Estimates for ideal, clean interfaces

We ran ML-r2SCAN+rVV10 on a film of MgF2(101) on BeO(10-10) and found that its work of separation is 1.5 J m⁻².

We ran ML-r2SCAN+rVV10 on Ibam Ba2ZnAs2(010) on F-43m Li2AgSb(110) and found that its work of separation is 0.65 J m⁻².

When a film of MnTe(10-10) on Mg3Sb2(10-11) is calculated with ML-r2SCAN+rVV10, the work of separation is 0.44 J m⁻².

We ran ML-r2SCAN+rVV10 on P63/mmc Zr2InN(0001) on R-3m Ba2NF(10-14) (remark: this method failed a lab check: work of separation) and found that its work of separation is 1.65 J m⁻².

When a film of KErS2(10-14) on GaSb(110) is calculated with ML-r2SCAN+rVV10, the work of separation is 0.43 J m⁻².

When a film of RuAl(111) on Y4C5(010) is calculated with ML-r2SCAN+rVV10, the work of separation is 4.45 J m⁻².

We ran ML-r2SCAN+rVV10 on Pt(001)/ZrSi(210) (remark: this method has passed no lab check, and failed one on pairs that react) and found that its work of separation is 4.53 J m⁻².

When a film of MgCu2(100) on PbBrF(001) is calculated with ML-r2SCAN+rVV10 (remark: this method failed a lab check: work of separation), the work of separation is 0.5 J m⁻².

When a film of Co2MnGe(110) on YbSi2(10-11) is calculated with ML-r2SCAN+rVV10, the work of separation is 2.96 J m⁻².

We ran ML-r2SCAN+rVV10 on a film of SrGa4(112) on MnO2(100) (remark: this method failed a lab check: work of separation) and found that its work of separation is 1.71 J m⁻².

We ran ML-r2SCAN+rVV10 on a film of Ni3C(11-23) on RbNdS2(10-14) (remark: this method failed a lab check: work of separation) and found that its work of separation is 1.34 J m⁻².

We ran ML-r2SCAN+rVV10 on R-3m PtCoO2(0001) on P63/mmc Er(10-10) and found that its work of separation is 6.26 J m⁻².

We ran ML-r2SCAN+rVV10 on a film of Ta2Si(112) on PrB6(111) and found that its work of separation is 3.27 J m⁻².

We ran ML-r2SCAN+rVV10 on a film of ErSb(100) on AcOCl(001) (remark: this method failed a lab check: work of separation) and found that its work of separation is 0.83 J m⁻².

We ran ML-r2SCAN+rVV10 on Fm-3m Co(111) on Pm-3m TaIr3(110) and found that its work of separation is 4.36 J m⁻².

We ran ML-r2SCAN+rVV10 on Al3Sc(111) on Li-ended LiAlO2(101) (γ-LiAlO2 structure) (remark: this method failed a lab check: a work of adhesion's change between two substrates) and found that its work of separation is 0.88 J m⁻².

When a film of TiB2(0001) on PrAlO3(10-14) is calculated with ML-r2SCAN+rVV10 (remark: this method failed a lab check: work of separation), the work of separation is 2.49 J m⁻².

When C2/m Pt3Si(11-1) on Fddd TiSi2(111) is calculated with ML-r2SCAN+rVV10, the work of separation is 3.39 J m⁻².

When a film of Zr3Ge(100) on ZnO(11-20) is calculated with ML-r2SCAN+rVV10 (remark: this method failed a lab check: work of separation), the work of separation is 3.2 J m⁻².

When a film of TmIn3(100) on triclinic HfZrO4(001) [baddeleyite (001)] is calculated with ML-r2SCAN+rVV10 (remark: this method failed a lab check: work of separation), the work of separation is 1.51 J m⁻².

When R-3m RbLuSe2(10-14) on Pnma LaLuO3(111) is calculated with ML-r2SCAN+rVV10, the work of separation is 1.08 J m⁻².

When P-421c Pd4Se(100) on I4/m CsAgO(110) is calculated with ML-r2SCAN+rVV10 (remark: this method failed a lab check: work of separation), the work of separation is 1.12 J m⁻².

We ran ML-r2SCAN+rVV10 on Pm-3m YAg(100) on Pm-3m Ba3SnO(110) and found that its work of separation is 1.04 J m⁻².

We ran ML-r2SCAN+rVV10 on a film of RuB2(110) on MoSi2(110) and found that its work of separation is 3.6 J m⁻².